Calculated results with some random noise added

[approximate r2SCAN] zinc-blende InP, interstitial Ta atoms with charge +4, unpaired electrons: 1: long-range migration barrier (in all three dimensions) = 1.62 eV
[approximate HSE06] MgO (space group Fm-3m), nearest-neighbour pair of a vacant O site and substitutional Ti on the Mg site (remark: Ti_Mg–v_O(+4) may not be converged): ε(+4/+3) referenced to the valence band edge = 1.84 eV
[approximate HSE06] wurtzite AlN, substitutional S on the N site and one Ga atom in place of a host Al atom on neighbouring sites: binding energy (positive if they attract) (between neutral defects) = 0.17 eV
[approximate HSE06] B3 AlAs, complex of a single As vacancy and O at a site normally held by As at nearest-neighbour separation (remark: the host may rearrange around O_As–v_As(0); the host may rearrange around O_As–v_As(-1); O_As–v_As can rearrange into a lower defect): transition level above valence band (0/-1) = 1.4 eV